compound, theory, remark, result
"GaAs/GaAs1−xSbx (x = 0.75) heterojunction, pseudomorphic on In0.5Ga0.5As(110)", ML-HSE06+SOC, this method failed a lab check, conduction band offset E_c(GaAs0.25Sb0.75) − E_c(GaAs) 0.60 eV
"InxAl1−xAs (x = 0.6875)/InxGa1−xAs (x = 0.5625) heterojunction, pseudomorphic on InP(001)", ML-HSE06+SOC, this method failed a lab check, conduction band offset E_c(In0.5625Ga0.4375As) − E_c(In0.6875Al0.3125As) -0.29 eV
"InxGa1−xAs (x = 0.375)/Cd0.6875Mg0.3125S0.875Se0.125 heterojunction, pseudomorphic on InP(001)", ML-HSE06+SOC, this method failed a lab check, conduction band offset E_c(Cd0.6875Mg0.3125S0.875Se0.125) − E_c(In0.375Ga0.625As) 0.35 eV
"GaAs1−xSbx (x = 0.5)/MgS heterojunction, pseudomorphic on In0.1875Al0.1875Ga0.625As(110)", ML-HSE06+SOC, this method failed a lab check, conduction band offset E_c(MgS) − E_c(GaAs0.5Sb0.5) 0.42 eV
"InxGa1−xP (x = 0.9375)/In0.4375Al0.125Ga0.4375As heterojunction, pseudomorphic on InAs(001)", ML-HSE06+SOC, this method failed a lab check, conduction band offset E_c(In0.4375Al0.125Ga0.4375As) − E_c(In0.9375Ga0.0625P) -0.21 eV
"In0.375Al0.625P0.9375Sb0.0625/In0.8125Al0.1875As0.9375P0.0625 heterojunction, pseudomorphic on InP(001)", ML-HSE06+SOC, this method failed a lab check, conduction band offset E_c(In0.8125Al0.1875As0.9375P0.0625) − E_c(In0.375Al0.625P0.9375Sb0.0625) -0.44 eV
"In0.125Ga0.875As0.6875P0.3125/Zn0.8125Mg0.1875S0.375Se0.625 heterojunction, pseudomorphic on GaAs(001)", ML-HSE06+SOC, this method failed a lab check, conduction band offset E_c(Zn0.8125Mg0.1875S0.375Se0.625) − E_c(In0.125Ga0.875As0.6875P0.3125) 0.14 eV
"Ge/In0.125Al0.6875Ga0.1875As0.5625Sb0.4375 heterojunction, pseudomorphic on In0.25Ga0.75P(001)", ML-HSE06+SOC, this method failed a lab check, conduction band offset E_c(In0.125Al0.6875Ga0.1875As0.5625Sb0.4375) − E_c(Ge) -0.20 eV
"CdTe/HgxCd1−xTe (x = 0.375) heterojunction, pseudomorphic on Zn0.5Cd0.5Te(001)", ML-HSE06+SOC, this method failed a lab check, conduction band offset E_c(Hg0.375Cd0.625Te) − E_c(CdTe) -0.48 eV
"InxAl1−xSb (x = 0.9375)/In0.6875Al0.125Ga0.1875Sb heterojunction, pseudomorphic on CdTe(110)", ML-HSE06+SOC, this method failed a lab check, conduction band offset E_c(In0.6875Al0.125Ga0.1875Sb) − E_c(In0.9375Al0.0625Sb) -0.05 eV
"InAs1−xPx (x = 0.3125)/InAs1−xSbx (x = 0.0625) heterojunction, pseudomorphic on InP(001)", ML-HSE06+SOC, this method failed a lab check, conduction band offset E_c(InAs0.9375Sb0.0625) − E_c(InAs0.6875P0.3125) -0.15 eV
"AlN/MgxZn1−xO (x = 0.1875) heterojunction, pseudomorphic on GaN(0001)", ML-HSE06+SOC, this method failed a lab check, conduction band offset E_c(Mg0.1875Zn0.8125O) − E_c(AlN) -1.47 eV
"Al0.3125Ga0.6875As0.9375Sb0.0625/In0.4375Al0.25Ga0.3125P heterojunction, pseudomorphic on GaAs(001)", ML-HSE06+SOC, this method failed a lab check, conduction band offset E_c(In0.4375Al0.25Ga0.3125P) − E_c(Al0.3125Ga0.6875As0.9375Sb0.0625) 0.02 eV
"Al0.375Ga0.625As0.0625Sb0.9375/In0.8125Al0.1875As0.75Sb0.25 heterojunction, pseudomorphic on InAs(001)", ML-HSE06+SOC, this method failed a lab check, conduction band offset E_c(In0.8125Al0.1875As0.75Sb0.25) − E_c(Al0.375Ga0.625As0.0625Sb0.9375) -0.90 eV
In0.625Ga0.375As/In0.4375Ga0.5625P0.4375Sb0.5625 on GaAs(001), ML-HSE06+SOC, this method failed a lab check, conduction band offset E_c(In0.4375Ga0.5625P0.4375Sb0.5625) − E_c(In0.625Ga0.375As) 0.54 eV
"AlAs/AlSb heterojunction, pseudomorphic on In0.25Al0.75As(001)", ML-HSE06+SOC, this method failed a lab check, conduction band offset E_c(AlSb) − E_c(AlAs) 0.10 eV
In0.3125Al0.6875As/In0.375Ga0.625As0.5625Sb0.4375 on GaAs(001), ML-HSE06+SOC, this method failed a lab check, conduction band offset E_c(In0.375Ga0.625As0.5625Sb0.4375) − E_c(In0.3125Al0.6875As) -0.33 eV
"AlxGa1−xSb (x = 0.8125)/Hg0.1875Mg0.8125Se0.875Te0.125 heterojunction, pseudomorphic on GaSb(110)", ML-HSE06+SOC, this method failed a lab check, conduction band offset E_c(Hg0.1875Mg0.8125Se0.875Te0.125) − E_c(Al0.8125Ga0.1875Sb) -0.81 eV
In0.125Al0.0625Ga0.8125As/In0.125Al0.5Ga0.375As0.25Sb0.75 on GaAs(110), ML-HSE06+SOC, this method failed a lab check, conduction band offset E_c(In0.125Al0.5Ga0.375As0.25Sb0.75) − E_c(In0.125Al0.0625Ga0.8125As) 0.07 eV
In0.4375Ga0.5625As0.9375Sb0.0625/In0.0625Al0.9375As on InP(110), ML-HSE06+SOC, this method failed a lab check, conduction band offset E_c(In0.0625Al0.9375As) − E_c(In0.4375Ga0.5625As0.9375Sb0.0625) 0.77 eV
"Si1−xGex (x = 0.71875)/GaAs heterojunction, pseudomorphic on Al0.25Ga0.75As(110)", ML-HSE06+SOC, this method failed a lab check, conduction band offset E_c(GaAs) − E_c(Si0.28125Ge0.71875) 0.04 eV
"AlAs/In0.375Al0.625As0.5625Sb0.4375 heterojunction, pseudomorphic on GaAs(110)", ML-HSE06+SOC, this method failed a lab check, conduction band offset E_c(In0.375Al0.625As0.5625Sb0.4375) − E_c(AlAs) -0.12 eV
"InxAl1−xAs (x = 0.1875)/InP heterojunction, pseudomorphic on In0.5625Ga0.4375As(001)", ML-HSE06+SOC, this method failed a lab check, conduction band offset E_c(InP) − E_c(In0.1875Al0.8125As) -0.48 eV
"In0.375Ga0.625P0.3125Sb0.6875/CdS1−xSex (x = 0.4375) heterojunction, pseudomorphic on GaSb(001)", ML-HSE06+SOC, this method failed a lab check, conduction band offset E_c(CdS0.5625Se0.4375) − E_c(In0.375Ga0.625P0.3125Sb0.6875) -0.27 eV